Estimates, from a fitted model

# ML-estimated forbidden gap [electron volts]; ML-estimated point of fusion [K]; ML-estimated high-frequency dielectric constant
K2Zn0.75Be2.25O4, 4.87 1401 2.62
CBi4Cl4, 1.34 537 7.2
Co2.89Al0.11O4 (Fd-3m), 1.61 1890 6.7
K3Ca3GaP4, 1.65 1341 6.1
Cu4Sn7O16, 2.01 1621 4.29
La1.6Eu0.4RuMgO6, 1.01 1935 5.4
Li2HfSeO6, 4.28 1415 3.63
BaNd2ZnSe5 (I4/mcm), 2.01 1584 7.1
BiOBr0.03I0.97, 1.75 901 7.5
Cd0.2Ga2.4Ag0.4Te3.94O0.06, 1.00 1024 8.9
Cs4Co2SiSe6, 1.85 1035 4.21
Eu2S3, 1.69 1834 7.9
CsGaHgS3, 2.88 1014 4.62
GdZnSiSb3, 0.42 1126 16.2
AgCu2TaS4, 2.71 1242 5.2
RbHg2Cl5, 3.83 560 3.20